Machine-learning estimates, not calculations

We ran ML-predicted r2SCAN+rVV10 on LuPd (100) on a Li₂S (111) substrate (remark: this method failed a lab check: work of separation) and found that its work of separation is 0.9 J m-2.

We ran ML-predicted r2SCAN+rVV10 on Pmmn Cu3Al(001) on I4/mcm Co2B(110) and found that its work of separation is 3.8 J m-2.

When TaSe₃ (102̄) on a cubic C (100) substrate is calculated with ML-predicted r2SCAN+rVV10 (remark: this method failed a lab check: work of separation), the work of separation is 2.2 J m-2.

We ran ML-predicted r2SCAN+rVV10 on Ce (111) in contact with TaSi₂ (101̄1) (remark: this method has passed no lab check, and failed one on pairs that react) and found that its work of separation is 3.1 J m-2.

When Cu (001) in contact with TaN-ended ε-TaN-type TaN (112̄1) is calculated with ML-predicted r2SCAN+rVV10 (remark: this method has passed no lab check, and failed one on pairs that react), the work of separation is 2.7 J m-2.

We ran ML-predicted r2SCAN+rVV10 on Cmcm VB(010) on P63/mmc MgMoN2(10-12) (remark: this method failed a lab check: work of separation) and found that its work of separation is 5.1 J m-2.

We ran ML-predicted r2SCAN+rVV10 on Im-3m Ta(100) on Pm-3m Ti3AlN(110) and found that its work of separation is 4.6 J m-2.

We ran ML-predicted r2SCAN+rVV10 on BaCu₂Se₂ (001) on a RbO (013) substrate and found that its work of separation is 0.6 J m-2.

When Pm-3m VIr3(110) on I4/mmm NbPd3(001) is calculated with ML-predicted r2SCAN+rVV10, the work of separation is 5.8 J m-2.

We ran ML-predicted r2SCAN+rVV10 on Hf₃Ge (110) on a ThTe (110) substrate and found that its work of separation is 2.7 J m-2.

We ran ML-predicted r2SCAN+rVV10 on Ru (0001) on an Ir (111) substrate and found that its work of separation is 6.3 J m-2.